Values estimated by a neural network for real and hypothetical materials (not simulated directly).

* Zn3AsICl2 in P2/c: ML-r2SCAN+rVV10 energy separation between the two highest valence bands 0.300 eV
* hexagonal Li2O2 in P-62m, #189, temperature: 300 K: ML-DFT-r2SCAN median phonon mean free path for heat conduction 7.1 nm